According to ML-r²SCAN, Mn2Si in P-3m1 has a bare plasma frequency ωpl of 3.2 eV.

According to ML-r²SCAN, Pd5ZrCa2 in Pbam has a bare plasma frequency ωpl of 2.9 eV.

At the ML-r²SCAN level, MoBiZrAs in I4/mmm shows a bare plasma frequency ωpl of 3.8 eV.

According to ML-r²SCAN, LaTiIn6 in P-6m2 has a bare plasma frequency ωpl of 3.5 eV.

At the ML-r²SCAN level, AlZnPd6Y2 in R-3m shows a bare plasma frequency ωpl of 3.7 eV.

According to ML-r²SCAN, AlMg in P4/mmm has a bare plasma frequency ωpl of 9.5 eV.

At the ML-r²SCAN+rVV10 level, TaV3Te8 in P-6m2 shows a bare plasma frequency ωpl of 1.2 eV.

At the ML-r²SCAN level, Sc5B2Pd9RhAu in Cmcm shows a bare plasma frequency ωpl of 2.9 eV.

According to ML-r²SCAN, SnSc5Ge2 in I4/mcm has a bare plasma frequency ωpl of 1.8 eV.

At the ML-r²SCAN level, TiTa4Re4Os in R-3m shows a bare plasma frequency ωpl of 4.5 eV.

At the ML-r²SCAN level, In3PtSr3Ge2 in P-62m shows a bare plasma frequency ωpl of 3.0 eV.

According to ML-r²SCAN, Rh3Cu2ScY6 in Cm has a bare plasma frequency ωpl of 2.8 eV.

At the ML-r²SCAN level, Ag2FeY5 in Pbam shows a bare plasma frequency ωpl of 1.9 eV.

At the ML-r²SCAN+rVV10 level, LuBaSeS in R-3m shows a bare plasma frequency ωpl of 3.8 eV.

At the ML-r²SCAN level, LaRhSc in P4/nmm shows a bare plasma frequency ωpl of 3.7 eV.

At the ML-r²SCAN, from the Fermi surface level, Al3Ru2Y in P6/mmm shows a mean plasma energy ħω_p of 4.0 eV.